Properties predicted by machine learning for possibly hypothetical materials (not calculations).

CuNi6Pt2 intermetallic in P6_3/m
functional: ML-r²SCAN
smallest intraband plasma frequency: 4.46 eV

Na4TaCd4P3O16 in P3m1
functional: ML-r²SCAN
reflectivity below the band gap: 0.076